| crystal | symmetry | case | method | remark | result |
|---|---|---|---|---|---|
| lanthanum palladium gallium antimonide (La2Pd4GaSb3) | P-4m2 | - | ML-r2SCAN | - | reflectance (633 nm) 47.3 % |
| Hg0.375Cd0.125Mg0.5Te/CdSe0.375Te0.625 on CdTe(110) | - | - | ML-HSE06 with spin–orbit coupling | - | estimated second layer's gap 0.94 eV |
| Sr2Sn intermetallic | Pnma | Li_Sr, in the growth regime where the defect forms most readily | ML-r2SCAN with HSE06 band edges | further charges may be stable | formation energy with Fermi level at valence band top (charge -1) 0.68 eV |
| sodium lithium palladium telluride (Na2LiPdTe2) | P-4m2 | - | ML-HSE06+D3 | - | estimated band gap with spin-orbit coupling 0.15 eV |
| Sc2NbW3 intermetallic | Cmmm | - | ML-r2SCAN | - | interband ε2 (1.25 eV) 29.6 |
| Ge15H13IN2OS | P-1 | - | ML-r2SCAN+rVV10 | - | distance to the next conduction band 0.11 eV |
| cesium potassium hafnium telluride (Cs2K4Hf3Te9) | C2/c | neutral V_Te | ML-r2SCAN+rVV10 | - | change of the net moment by a vacancy 0.000 μB |
| Y2NFe9 | P4/mmm | - | ML-r2SCAN | - | cohesive energy with spin-orbit coupling 4.60 eV/atom |
| Tl7O2IBr2 | I4/mmm | - | ML-r2SCAN+rVV10 | - | density 8.31 g/cm³ |
| CsErCdTe3 | Cmcm | - | ML-r2SCAN+rVV10 shifted to the HSE06 gap | - | refractive index at 589 nm 2.80 |
| La4Y2Al12Zn3Ga9 | P-4m2 | - | ML-r2SCAN | - | colour CIELAB (L*) 82.9 |
| P2MoO8 | Pc | - | ML-HSE06 | - | estimated band gap with spin-orbit coupling 3.27 eV |
| Rb3V2SnI3Cl6 | Cmm2 | - | ML-r2SCAN+U+rVV10 | - | net magnetic moment 0.001 μB/atom |
| Ba2H2BrI | P4mm | - | ML-r2SCAN | - | estimated least direct gap 3.59 eV |
| Rb2Er2SiTe2S4 | P1 | - | ML-r2SCAN+rVV10 | - | vibrational free energy (298 K) -35 meV/atom |
| LaTiRh2Al intermetallic | Fmm2 | - | ML-r2SCAN | - | elastic constant (C12) 96 GPa |
| magnesium manganese chromium selenide (MgMn7Cr16Se32) | P63/m | - | ML-r2SCAN | - | interband ε2 (0.5 eV) 4.6 |
| Eu4GeN3 | P63/mmc | - | ML-r2SCAN | - | daylight through a 10 nm film 55.3 % |
| lithium strontium bromide (Li2SrBr4) | Imma | - | ML-r2SCAN shifted to the HSE06 gap | - | birefringence at 589 nm 0.0171 |
| indium chloride (In3Cl) | P4/mmm | - | ML-r2SCAN+rVV10 | - | unscreened plasma energy of free electrons 5.48 eV |
| AgAlSi3O8 | P-1 | - | ML-r2SCAN | - | electron density of states mass 0.55 m_e |
| ScZn on AlN(0001) | - | - | ML-r2SCAN with HSE06 band edges | this method failed a lab check | hole barrier 2.84 eV |
| CaMg2Ag2 intermetallic | I4/mmm | - | ML-r2SCAN | - | mean sound speed 1.96 km/s |
| glassy 89BaO·11ZnO | - | - | ML-r2SCAN+rVV10 | a learned potential made the glass | mean bond length 2.626 Å |
| calcium lutetium hafnium selenide (CaLu2HfSe6) | P-6 | - | ML-r2SCAN | - | hole mass (in the ab plane) 0.82 m_e |
| Ca2PaP3 | C2/m | - | ML-r2SCAN+rVV10 | - | volume 24.1 Å³/atom |
| cubic RuAl(110) deposited on cubic TiN(100) | - | - | ML-r2SCAN+rVV10 | - | shortest distance across 2.07 Å |
| ScMnGaB2O7 | Cmme | - | ML-r2SCAN+U | - | vibrational free energy (1000 K) -129 meV/atom |
| PrGaGe2O7 | P21/c | - | ML-r2SCAN+U shifted to the HSE06 gap | - | refractive index at 589 nm 1.87 |
| YPd3Zn8 intermetallic | P3m1 | - | ML-r2SCAN | - | reflectance (633 nm) 64.1 % |
| Pd4Pt2Hf intermetallic | C2/m | - | ML-r2SCAN | - | bulk over shear modulus 2.96 |
| vanadium rhodium boride (V12Rh36B) | P-31m | - | ML-r2SCAN | - | states at the Fermi level 0.627 per eV per atom |